Formula & Symmetry & System & Method & Remark & Result \\
\hline
HoPdSn & #62 & - & ML-r2SCAN meta-GGA & - & modulus of rigidity 40 GPa \\
Tb (terbium) & #194 & tungsten dissolved at low concentration & ML-r2SCAN+rVV10 & - & solution energy E$_{sol}$ (elemental solute reference) 2.0 eV \\
KTa0.25Nb0.75O3/PbZrO3 on PbHfO3(001) & - & - & an ML model of a dielectric-dependent hybrid+SOC & this method failed a lab check & barrier height for electrons going from KTa$_{0.25}$Nb$_{0.75}$O$_3$ to PbZrO$_3$ 1.2 eV \\
NaHf3N4 & P-6m2 & - & ML-r2SCAN meta-GGA & - & plasma frequency 3.4 eV \\
melt-quenched amorphous (Sc$_2$O$_3$)$_{0.426}$(Ta$_2$O$_5$)$_{0.213}$(ZrO$_2$)$_{0.361}$ & - & - & ML-r2SCAN with HSE06's shift & a learned potential made the glass; this method failed a lab check & predicted Tauc gap energy E$_T$ 5.0 eV \\
SrCaZr$_2$Ge$_2$O$_{10}$ & #15 & neutral vacant O site, O-rich & ML-HSE06 hybrid DFT & - & formation energy 3.8 eV \\
Ca$_3$Zr$_2$O$_7$ & #139 & N substitutional on O & ML-r2SCAN with HSE06 band edges & further charges may be stable & transition level ε(0/-) measured from the VBM 1.7 eV \\
Ni6SnGe7C2 & Pmm2 & - & ML-HSE06 hybrid DFT & - & predicted VBM–CBM gap 0.0 eV \\